Estimates, from a fitted model

# ML-estimated electrical resistivity [μΩ cm]; ML-estimated room-temperature thermal conductivity [W/(m K)]; ML-estimated linear thermal expansion coefficient [ppm/°C]
NaBi2: 33.7 22.8 26.9
La0.25Lu0.75As: 103 2.49 10.5
ScV6Ge6: 117 5.3 10.3
LaN2: 116 10.1 12.6
Ti2BaMn2N2: 281 4.21 11.5
YAs2: 153 5.3 12.2
LuSb8Pd3: 105 8.5 13.4
V8P7: 110 12.3 10.8